At the ML-r2SCAN level, amorphous 44.9In$_2$O$_3$-55.1SnO$_2$ (mol%) (remark: a learned potential made the glass) shows a static dielectric constant of 15.7.